Estimates, from a fitted model

# ML-estimated bulk modulus [gigapascals]; ML-estimated Debye temperature θ_D [K]; ML-estimated formation enthalpy [eV/at.]
Er2CdSe2O6 | 90, 290, -2.25
Cs0.8Rb0.2H | 9, 146, -0.28
Si3Sn | 79, 411, 0.03
Mg3Ir2Pd | 130, 312, -0.48
Bi1.78Sb0.22Se3 | 39, 170, -0.28
CaSn0.92Cd0.08O3 | 160, 536, -2.59
Mg2SmTe2 | 41, 218, -1.14
Ir2N | 340, 321, 0.26